Neural-network predictions for materials that may not exist

Fddd TiSi2(010) on P63/mmc Ti2InN(10-10) was studied in ML-r2SCAN+rVV10 (remark: this method failed a lab check), where its work of separation equals 1.91 J m-2.
the Pbcn FeAl3Si2 (001)/P31c Si3N4 (10-10) interface, lattice match 2 was studied in ML-r2SCAN+rVV10 (remark: this method failed a lab check), where its work of separation equals 2.98 J m-2.
the Pnma YScO3 (001)/C2/m Ga2O3 (100) interface was studied in ML-r2SCAN+rVV10 (remark: this method failed a lab check), where its work of separation equals 1.53 J m-2.
the F-43m ZnS (100)/F-43m BAs (110) interface was studied in ML-r2SCAN+rVV10 (remark: this method failed a lab check), where its work of separation equals 1.06 J m-2.
P63/mmc Ru(0001) on P4/mmm TiAl(001) was studied in ML-r2SCAN+rVV10 (remark: this method failed a lab check), where its work of separation equals 5.92 J m-2.
the P63/mmc NiSb (10-11)/P42/mnm IrO2 (100) interface was studied in ML-r2SCAN+rVV10 (remark: this method failed a lab check), where its work of separation equals 2.37 J m-2.
Within ML-r2SCAN+rVV10, Fm-3m Ar(111) on P63/mmc Mg(0001) (remark: this method failed a lab check) is found to have a work of separation of 0.14 J m-2.
the P63mc InN (0001)A/Pbam Pb3O4 (110) interface was studied in ML-r2SCAN+rVV10 (remark: this method failed a lab check), where its work of separation equals 1.33 J m-2.
P63/mmc Zn(0001) on Cmcm BaZnOS(010) was studied in ML-r2SCAN+rVV10 (remark: this method failed a lab check), where its work of separation equals 0.49 J m-2.
Within ML-r2SCAN+rVV10, the Fm-3m TaN (100)/F-43m BP (110) interface, lattice match 3 (remark: this method failed a lab check) is found to have a work of separation of 2.14 J m-2.
the Fm-3m SrS (100)/P63/mmc BN (0001) interface, lattice match 2 was studied in ML-r2SCAN+rVV10 (remark: this method failed a lab check), where its work of separation equals 0.33 J m-2.
Within ML-r2SCAN+rVV10, the P63/mmc BN (0001)/I-42d CuAlSe2 (101) interface (remark: this method failed a lab check) is found to have a work of separation of 0.23 J m-2.